Rough figures, taken from calculations and perturbed at random

1. β-Ga2O3, 1NN complex of Zn substituting for Ga with the Zn_Ga substitutional defect: approximate HSE06 association energy for Zn_Ga(0) + Zn_Ga(0) → Zn_Ga–Zn_Ga(0) 0.71 eV
2. α-quartz SiO2 (P3221), substitutional As on the Si sublattice next to Sn on the Si site: approximate HSE06 equilibrium binding energy at mid-gap 0.27 eV
3. monoclinic HfO2, Si_Hf-Ta_Hf complex: approximate HSE06 (remark: some electrons of Si_Hf–Ta_Hf(-2) may be the host's own) energy of the -1/-2 transition above the valence band top 5.11 eV
4. hexagonal BN, nearest-neighbour pair of Mg substituting for B and a vacant N site: approximate HSE06 E(-1/-2) − E_VBM 5.63 eV
5. bulk 2H-WSe2, As_i, q = +1, unpaired electrons: 2: approximate r2SCAN (remark: r2SCAN's barrier changed by -0.17 eV from the smaller supercell to the larger, so it may not be converged in the cell's size) energy barrier for diffusion (excluding formation) (within the (0 0 1) plane) 0.14 eV
6. MoS2, Ge_i [+2], bulk 2H: approximate r2SCAN (remark: r2SCAN's barrier changed by -0.16 eV from the smaller supercell to the larger, so it may not be converged in the cell's size) diffusion barrier (within the (0 0 1) plane) 1.02 eV
7. wurtzite AlN, Li substituting for Al and substitutional Sc on the Al site side by side: approximate HSE06 transition level above valence band (-1/-2) 1.72 eV
8. Y3Al5O12, diffusing N interstitials, q = +3, garnet: approximate r2SCAN migration barrier (in all three dimensions) 1.42 eV
9. 4H-SiC (P63mc), substitutional aluminum on the silicon sublattice: approximate HSE06 charge transition level (0/-1) below the conduction band minimum 2.81 eV
10. quartz-type GeO2, Ag in interstitial configuration [+1]: approximate r2SCAN hopping barrier for long-range diffusion (along [0 0 1]) 0.25 eV
11. zinc-blende AlAs, -2 state of the Ti_Al-V_Al pair: approximate r2SCAN energy barrier for diffusion (excluding formation) (in all three dimensions) 1.12 eV
12. cubic GaAs, B-on-Ga substitution as a nearest neighbour of substitutional Ga on the As site: approximate HSE06 (remark: B_Ga–Ga_As can rearrange into a lower defect) binding energy (positive if they attract) (B_Ga(0) + Ga_As(0) → B_Ga–Ga_As(0)) 0.54 eV
13. wurtzite GaN, In occupying one Ga site with the Ga interstitial as its nearest neighbour: approximate HSE06 association energy for In_Ga(0) + Ga_i(+3) → In_Ga–Ga_i(+3) -0.03 eV
14. bixbyite In2O3, calcium substituting for indium: approximate HSE06 transition level above valence band (0/-1) 0.45 eV
15. Al2O3 (C2/m), tantalum migration by the interstitial mechanism, θ-phase, charge +5: approximate r2SCAN (remark: r2SCAN's barrier changed by +0.77 eV from the smaller supercell to the larger, so it may not be converged in the cell's size; In r2SCAN a form with the displaced host atom further from the guest, or the host further rearranged, lies up to 0.3 eV below the lowest compact form; The r2SCAN search in 240 sites also met a path whose top is at only about 2.1 eV) migration enthalpy (along [0 1 0]) 2.87 eV
16. beta-Si3N4 (P63/m), Ti on the Si sublattice and a vacancy on the N sublattice on neighbouring sites: approximate HSE06 stabilization energy of the pair in Ti_Si(0) + v_N(+1) → Ti_Si–v_N(+1) 1 eV